ML-r²SCAN gives K2PdIF3 (Amm2) an average electron effective mass of 1.2 m_e.
ML-r2SCAN+U predicts that Ca2CoTaO6 (P21/c) has an average electron effective mass of 0.8 m_e.